crystal & space group & functional & remark & E_g (r2SCAN+SOC) [eV] \\
\hline
DyBeGa2S5 & Imma & ML-r²SCAN with spin–orbit coupling & 4f levels left out & 0.66 \\